An aluminum-for-germanium substitution in Sr₄GeN₄ in C2/c was studied in an ML model of the study of a defect (r2SCAN, against HSE06's band edges, with one trapped carrier's self-interaction removed) (remark: further charges may be stable), where its defect's formation energy in mid-gap, under the growth that favours it equals 0.81 eV. Interstitial H in ZnBe2Se3 in I-4m2 (in the growth that favours it most) was studied in ML-r2SCAN+rVV10 with HSE06 band edges (remark: further charges may be stable), where its formation energy with Fermi level in mid gap equals 2.13 eV. A vacancy on the selenium sublattice in EuLu₂Se₄ in Pnma (at the defect's most favorable μ limit) was studied in ML-r2SCAN+rVV10 with HSE06 band edges (remark: further charges may be stable), where its formation energy with Fermi level in mid gap equals 1.37 eV. A tin-for-antimony substitution in Ba₅Sb₄ in Cmce (at the defect's most favorable μ limit) was studied in ML-r2SCAN+rVV10 with HSE06 band edges (remark: further charges may be stable), where its formation energy with Fermi level in mid gap equals 0.15 eV. A magnesium-for-arsenic substitution in Ca₅Ga₂As₆ in Pbam (at the defect's most favorable μ limit) was studied in ML-r2SCAN with HSE06 band edges (remark: further charges may be stable), where its formation energy with Fermi level in mid gap equals 1.82 eV. A silver-for-mercury substitution in MgHg₂S₃ in Imm2 was studied in an ML model of the study of a defect (r2SCAN+rVV10, against HSE06's band edges, with one trapped carrier's self-interaction removed) (remark: further charges may be stable), where its defect's formation energy in mid-gap, under the growth that favours it equals 0.59 eV. Within ML-r2SCAN with HSE06 band edges, an indium-for-gallium substitution in GaAlO₃ in R32 (at the defect's most favorable μ limit) (remark: further charges may be stable) is found to have a formation energy with Fermi level in mid gap of 0.88 eV. A lithium-for-cadmium substitution in CdSi₂CN₂ in Cm was studied in an ML model of the study of a defect (r2SCAN, against HSE06's band edges) (remark: further charges may be stable), where its defect's formation energy in mid-gap, under the growth that favours it equals 0.67 eV. Within ML-r2SCAN with HSE06 band edges, an iron-for-strontium substitution in Sr₂TeF₂ in I4/mmm (at the defect's most favorable μ limit) (remark: further charges may be stable) is found to have a formation energy with Fermi level in mid gap of 1.98 eV. Within an ML model of the study of a defect (r2SCAN, against HSE06's band edges), interstitial tellurium in ordered CdGeAs₀.₅P₁.₅ in C2 (remark: further charges may be stable) is found to have a defect's formation energy in mid-gap, under the growth that favours it of 3.38 eV. A rhodium-for-zinc substitution in ZnGaPS in Pca2₁ was studied in an ML model of the study of a defect (r2SCAN, against HSE06's band edges, with one trapped carrier's self-interaction removed) (remark: further charges may be stable), where its defect's formation energy in mid-gap, under the growth that favours it equals 1.88 eV. Within ML-r2SCAN+rVV10 with HSE06 band edges, a fluorine-for-tellurium substitution in InGeTe₃ in P3̄1m (at the defect's most favorable μ limit) (remark: further charges may be stable) is found to have a formation energy with Fermi level in mid gap of 0.91 eV. Within ML-r2SCAN with HSE06 band edges, N on S's site in Ag7TaS6 in Pc (in the growth that favours it most) (remark: further charges may be stable) is found to have a formation energy with Fermi level in mid gap of 2.99 eV. Within ML-r2SCAN with HSE06 band edges, O vacancy in Fe3AlO6 in P-1 (in the growth that favours it most) (remark: further charges may be stable) is found to have a formation energy with Fermi level in mid gap of 1.08 eV. A vanadium-for-scandium substitution in scandium sesquisulfide (Sc₂S₃) in Fddd was studied in an ML model of the study of a defect (r2SCAN, against HSE06's band edges) (remark: further charges may be stable), where its defect's formation energy in mid-gap, under the growth that favours it equals 0.39 eV. An iodine-for-selenium substitution in In₃AsSe₃ in Cm (at the defect's most favorable μ limit) was studied in ML-r2SCAN+rVV10 with HSE06 band edges (remark: further charges may be stable), where its formation energy with Fermi level in mid gap equals 0.33 eV. Interstitial silver in Ga₇LaO₁₂ in P1̄ was studied in an ML model of the study of a defect (r2SCAN, against HSE06's band edges) (remark: further charges may be stable), where its defect's formation energy in mid-gap, under the growth that favours it equals 2.96 eV. Within ML-r2SCAN with HSE06 band edges, interstitial oxygen in K₂Sn₂O₃ in R32 (at the defect's most favorable μ limit) (remark: further charges may be stable) is found to have a formation energy with Fermi level in mid gap of 0.89 eV. Within ML-r2SCAN+rVV10 with HSE06 band edges, a chromium-on-antimony antisite defect in Bi₂CrSbS₆ in P2₁/m (at the defect's most favorable μ limit) (remark: further charges may be stable) is found to have a formation energy with Fermi level in mid gap of 0.91 eV. Ti on Se's site in Sb2Se3 in Pnma (in the growth that favours it most) was studied in ML-r2SCAN+rVV10 with HSE06 band edges (remark: further charges may be stable), where its formation energy with Fermi level in mid gap equals 2.20 eV. Within ML-r2SCAN+rVV10 with HSE06 band edges, N on Se's site in MgCd2ZnSe4 in I-4 (in the growth that favours it most) (remark: further charges may be stable) is found to have a formation energy with Fermi level in mid gap of 2.43 eV. Within an ML model of the study of a defect (r2SCAN+rVV10, against HSE06's band edges), interstitial Cl in HgS in P3221 (remark: further charges may be stable) is found to have a defect's formation energy in mid-gap, under the growth that favours it of 1.59 eV. Cs on V's site in CsVO(SO4)2 in P21/c (in the growth that favours it most) was studied in ML-r2SCAN with HSE06 band edges (remark: further charges may be stable), where its formation energy with Fermi level in mid gap equals 5.07 eV. Within ML-r2SCAN with HSE06 band edges, Al vacancy in LiScAuAl in F-43m (in the growth that favours it most) (remark: further charges may be stable) is found to have a formation energy with Fermi level in mid gap of 1.57 eV. Interstitial sodium in tetraarsenic trisulfide (As₄S₃) in Pnma was studied in an ML model of the study of a defect (r2SCAN+rVV10, against HSE06's band edges) (remark: further charges may be stable), where its defect's formation energy in mid-gap, under the growth that favours it equals 0.94 eV. Within ML-r2SCAN with HSE06 band edges, interstitial hydrogen in BaLa₂PtO₅ in P4/mbm (at the defect's most favorable μ limit) (remark: further charges may be stable) is found to have a formation energy with Fermi level in mid gap of 1.43 eV. A zirconium-for-neodymium substitution in BaNdGaO₄ in P2₁2₁2₁ (at the defect's most favorable μ limit) was studied in ML-r2SCAN with HSE06 band edges (remark: further charges may be stable), where its formation energy with Fermi level in mid gap equals 0.93 eV. Ca on Ga's site in GaN in P63mc was studied in an ML model of the study of a defect (r2SCAN, against HSE06's band edges, with one trapped carrier's self-interaction removed) (remark: further charges may be stable), where its defect's formation energy in mid-gap, under the growth that favours it equals 2.38 eV. A silver-for-calcium substitution in Na₂CaMg₃Al₂S₈ in P1 (at the defect's most favorable μ limit) was studied in ML-r2SCAN with HSE06 band edges (remark: further charges may be stable), where its formation energy with Fermi level in mid gap equals 0.20 eV. A nitrogen-for-selenium substitution in AgInP₂Se₆ in P3̄1c (at the defect's most favorable μ limit) was studied in ML-r2SCAN+rVV10 with HSE06 band edges (remark: further charges may be stable), where its formation energy with Fermi level in mid gap equals 2.33 eV. Interstitial O in GaAlSbAs in R3m was studied in an ML model of the study of a defect (r2SCAN, against HSE06's band edges) (remark: further charges may be stable), where its defect's formation energy in mid-gap, under the growth that favours it equals 2.97 eV. A nitrogen-for-oxygen substitution in CsK₂Ho(PO₄)₂ in P3̄m1 (at the defect's most favorable μ limit) was studied in ML-r2SCAN with HSE06 band edges (remark: further charges may be stable), where its formation energy with Fermi level in mid gap equals 1.39 eV.